Machine-learning estimates, not calculations

Within ML-predicted r2SCAN+rVV10, tetragonal Cu$_{2}$HgGeS$_{4}$(110)/rhombohedral KBrO$_{3}$(11-20) is found to have a work of separation of 0.48 J/m². orthorhombic Cu$_{2}$GeTe$_{3}$(010)/hexagonal MoTe$_{2}$(0001) was studied in ML-predicted r2SCAN+rVV10 (remark: this method failed a lab check: work of separation), where its work of separation equals 0.26 J/m². orthorhombic GeAsSe(001)/pyroxene-type BiGaO$_{3}$(100) was studied in ML-predicted r2SCAN+rVV10, where its work of separation equals 0.38 J/m². Within ML-predicted r2SCAN+rVV10, P42/mnm IrO2(101) on I41/a BaMoO4(101) (remark: this method failed a lab check: work of separation) is found to have a work of separation of 1.12 J/m². AlB2-type ThNi$_{2}$(10-11)/orthorhombic BaSiN$_{2}$(010) was studied in ML-predicted r2SCAN+rVV10 (remark: this method failed a lab check: work of separation), where its work of separation equals 0.71 J/m². Within ML-predicted r2SCAN+rVV10, hexagonal Ti$_{2}$InN(10-10)/bcc Na(110) is found to have a work of separation of 0.8 J/m². P4/mmm FePt(101) on P42/m La2Pd2O5(110) was studied in ML-predicted r2SCAN+rVV10 (remark: this method failed a lab check: work of separation), where its work of separation equals 1.81 J/m². Ag(001) on a β-silicon nitride-type Si$_{3}$N$_{4}$(0001) substrate was studied in ML-predicted r2SCAN+rVV10 (remark: this method failed its lab check), where its work of separation equals 1.08 J/m². Within ML-predicted r2SCAN+rVV10, L12 HfIr$_{3}$(111)/tetragonal MoO$_{2}$(101) is found to have a work of separation of 3.39 J/m². Within ML-predicted r2SCAN+rVV10, SiC(111)B [F-43m]/monoclinic SrAl$_{4}$O$_{7}$(110) is found to have a work of separation of 2.45 J/m². Within ML-predicted r2SCAN+rVV10, Pm-3m FeRh(100) on I4/m Ga2Te5(121) (remark: this method failed a lab check: work of separation) is found to have a work of separation of 2.42 J/m². monoclinic ZrS$_{3}$(001)/trigonal La$_{2}$O$_{2}$S(0001) was studied in ML-predicted r2SCAN+rVV10, where its work of separation equals 0.44 J/m². Within ML-predicted r2SCAN+rVV10, P42/mnm Ti2N(111) on I4/m Ti5Se4(110) is found to have a work of separation of 2.07 J/m². Within ML-predicted r2SCAN+rVV10, CsCl-type LiTl(110)/orthorhombic CaB$_{2}$O$_{4}$(001) (remark: this method failed a lab check: work of separation) is found to have a work of separation of 0.54 J/m². Within ML-predicted r2SCAN+rVV10, tetragonal TiGa$_{3}$(112)/monoclinic Y$_{2}$MoO$_{6}$(100) (remark: this method failed a lab check: work of separation) is found to have a work of separation of 1.54 J/m². Pnma TiSi(001) on P21/c PrCuS2(001) was studied in ML-predicted r2SCAN+rVV10 (remark: this method failed a lab check: work of separation), where its work of separation equals 1.56 J/m².